Surrogate-model predictions

formula	symmetry	case	theory	remark	result
β-Si3N4	-	Ga at a site normally held by Si paired with the Mg_Si substitutional defect at nearest-neighbour distance	ML-HSE06	-	binding energy (Fermi level at the valence band's top) 0.53 eV
rutile SnO2	-	nearest-neighbour configuration of Sr at a site normally held by Sn and substitutional Mo on the Sn site	ML-estimated HSE06	shallow levels aren't counted	E_C − ε(+2/+1) 2.71 eV
HfZrO4	Pc	I substituting for O immediately neighbouring W on the Hf sublattice, an ordered alloy	surrogate HSE06	shallow levels aren't counted	+3/+2 charge-state transition energy above the VBM 2.89 eV
α-quartz SiO2	-	Ga(i)^+3	ML-estimated r2SCAN	-	migration barrier 0.19 eV
zinc-blende GaP	-	Ag on the Ga site paired with a V_Ga vacancy	ML-estimated HSE06	shallow levels aren't counted	0/-1 thermodynamic level below the CBM 1.68 eV
4H-SiC	P63mc	Ru on the C site beside a Ge atom occupying a C site	surrogate HSE06	-	binding energy when E_F lies at mid-gap 0.19 eV
bulk 2H-WSe2	-	substitutional Sb on the W site next to a vacant W site	surrogate HSE06	-	reaction energy gain for Sb_W(-1) + v_W(0) + h⁺ → Sb_W–v_W(0) 0.65 eV
wurtzite BeO	P63mc	W at a Be site paired with a Cl_i interstitial	ML-HSE06	-	binding energy of the +3 complex -1.34 eV
zinc-blende ZnSe	-	Fe at a site normally held by Zn adjacent to Si at a site normally held by Zn	surrogate HSE06	shallow levels aren't counted	+2/0 thermodynamic level below the CBM 0.42 eV
monoclinic Ga2O3	-	C on O's site next to Cu on Ga's site	surrogate HSE06	shallow levels aren't counted	+5/+4 level relative to the VBM 0.73 eV
diamond cubic Si	-	first-neighbour pair formed by one Na atom in place of a host Si atom and La at a site normally held by Si	surrogate HSE06	shallow levels aren't counted	ε(0/-1) referenced to the valence band edge 0.9 eV
rock-salt MgO	-	first-neighbour pair formed by Cl at an interstitial site and Li on the Mg sublattice	ML-HSE06	-	binding energy associated with Li_Mg(-1) + Cl_i(0) → Li_Mg–Cl_i(-1) 0.58 eV